Estimated by a model fitted to DFT

P21/c MoO2(010) on P6/mmm YB2(11-20) by estimated r2SCAN+rVV10 => interfacial work of separation 2.1 J/m²
ScRh3 (100) grown on PtCoO2 (0001) by estimated r2SCAN+rVV10 => interfacial work of separation 5.8 J/m²